# A fitted model's guesses (not simulated directly)

amorphous In76P18Se6 oxide by ML-r²SCAN with HSE06's shift (remark: a learned potential made the glass; this method failed a lab check) -> estimated Tauc gap 2.87 eV
calcium silver germanide (CaAg6Ge2) [#164] by ML-r²SCAN+rVV10 -> shear modulus 21.4 GPa